Output of a DFT surrogate (not calculations):

At the ML-r2SCAN level, RbZnF₃ (P6₃/mmc) shows a highest infrared-active longitudinal optical mode frequency of 468 cm-1.
According to ML-r2SCAN, Ba₂Ca₆ZnCrP₄O₂₂ (R3̄m) has a highest infrared-active longitudinal optical mode frequency of 1111 cm-1.
At the ML-r²SCAN+U+rVV10 and HSE06 level, CdBr₂ (P3̄m1) shows a highest infrared-active longitudinal optical mode frequency of 185 cm-1.
According to ML-r2SCAN, S₂GeSr (I4̄2d) has a highest infrared-active longitudinal optical mode frequency of 346 cm-1.
At the ML-r2SCAN level, MgCdGe₂P₄ (I4̄) shows a highest infrared-active longitudinal optical mode frequency of 409 cm-1.
At the ML-r2SCAN level, Sc₃GaO₆ (R3̄) shows a highest infrared-active longitudinal optical mode frequency of 729 cm-1.
According to ML-r2SCAN, GeSi₂As (P3̄m1) has a highest infrared-active longitudinal optical mode frequency of 447 cm-1.
At the ML-r2SCAN level, Ca2TlSbO6 (P1) shows a highest infrared-active longitudinal optical mode frequency of 684 cm-1.